Learned estimates of DFT results for possibly hypothetical materials:

With ML-r²SCAN+rVV10, we obtain for Bi₂₀.₅Ge₁₈.₉O₄₄.₉N₁₅.₈ glass (remark: a learned potential made the glass) an E-modulus of 61 GPa.

With ML-r²SCAN+rVV10, we obtain for amorphous Zr84Te16 oxide (remark: a learned potential made the glass) an E-modulus of 115 GPa.

Calculations on non-crystalline Al₀.₇₉Sc₀.₂₁O₀.₆N₀.₆ with ML-r²SCAN+rVV10 (remark: a learned potential made the glass) yield an E-modulus of 180 GPa.

With ML-r²SCAN+rVV10, we obtain for non-crystalline (SiO₂)₀.₈₆₄(B₂O₃)₀.₁₁₉(P₂O₅)₀.₀₁₇ (remark: a learned potential made the glass) an E-modulus of 52.8 GPa.

With ML-r²SCAN+rVV10, we obtain for non-crystalline Si₀.₆₄Al₀.₃₆O₀.₉₈₇N₀.₅₅₅ (remark: a learned potential made the glass) an E-modulus of 152 GPa.

Calculations on amorphous W70Nb19Ni5Si6 with ML-DFT-r2SCAN (remark: a learned potential made the glass; the modulus is about 15% above a fully relaxed glass's) yield an E-modulus of 200 GPa.

Calculations on amorphous Hf78Al15Ta7 oxide with ML-r²SCAN+rVV10 (remark: a learned potential made the glass) yield an E-modulus of 150 GPa.

With ML-r²SCAN+rVV10, we obtain for amorphous Mo66Hf34 oxynitride with 42% N (remark: a learned potential made the glass) an E-modulus of 131 GPa.

With ML-r²SCAN+rVV10, we obtain for non-crystalline (B₂O₃)₀.₅₉(Ta₂O₅)₀.₄₁ (remark: a learned potential made the glass) an E-modulus of 62 GPa.

With ML-r²SCAN+rVV10, we obtain for non-crystalline Ge₄₄As₉Sb₁₂Te₃₅ (at.%) (remark: a learned potential made the glass) an E-modulus of 33.9 GPa.

Calculations on non-crystalline In₆Al₂Se₆₁S₃₁ (at.%) with ML-r²SCAN+rVV10 (remark: a learned potential made the glass) yield an E-modulus of 13.0 GPa.

Calculations on non-crystalline C₇₆H₂₄ (1.964 g/cm3) with ML-r²SCAN+rVV10 (remark: a learned potential made the glass) yield an E-modulus of 174 GPa.

Calculations on non-crystalline Zr₈Si₆B₈₆ (at.%) with ML-DFT-r2SCAN (remark: a learned potential made the glass; the modulus is about 15% above a fully relaxed glass's) yield an E-modulus of 221 GPa.

With ML-r²SCAN+rVV10, we obtain for amorphous Zn70Sb17Zr13 oxide (remark: a learned potential made the glass) an E-modulus of 102 GPa.

With ML-r²SCAN+rVV10, we obtain for amorphous Ba57Mo43 oxide (remark: a learned potential made the glass) an E-modulus of 36.3 GPa.

With ML-r²SCAN+rVV10, we obtain for non-crystalline In₁₆As₈Sb₁₄Te₆₂ (at.%) (remark: a learned potential made the glass) an E-modulus of 22.3 GPa.

Calculations on non-crystalline Ge₄₈Te₁₁Se₄₁ (at.%) with ML-r²SCAN+rVV10 (remark: a learned potential made the glass) yield an E-modulus of 28.3 GPa.

With ML-DFT-r2SCAN, we obtain for non-crystalline Nb₄₄Si₁₀P₃₈C₈ (at.%) (remark: a learned potential made the glass; the modulus is about 15% above a fully relaxed glass's) an E-modulus of 163 GPa.

Calculations on a-Fe₆₅Zr₁₉Si₄B₁₂ (at.%) with ML-DFT-r2SCAN (remark: a learned potential made the glass; the modulus is about 15% above a fully relaxed glass's) yield an E-modulus of 131 GPa.

Calculations on non-crystalline (ZnO)₀.₅(HfO₂)₀.₅ with ML-r²SCAN+rVV10 (remark: a learned potential made the glass) yield an E-modulus of 119 GPa.

Calculations on non-crystalline (SnO₂)₀.₆₄₁(In₂O₃)₀.₃₀₇(GeO₂)₀.₀₅₂ with ML-r²SCAN+rVV10 (remark: a learned potential made the glass) yield an E-modulus of 117 GPa.

Calculations on amorphous Si61In30La9 oxide with ML-r²SCAN+rVV10 (remark: a learned potential made the glass) yield an E-modulus of 75 GPa.

Calculations on a-Ni₇₂Si₂₈ (at.%, 2.282 g/cm3) with ML-r²SCAN+rVV10 (remark: a learned potential made the glass) yield an E-modulus of 151 GPa.

Calculations on amorphous Si66Mg21Ba13 oxynitride with 6% N with ML-r²SCAN+rVV10 (remark: a learned potential made the glass) yield an E-modulus of 74 GPa.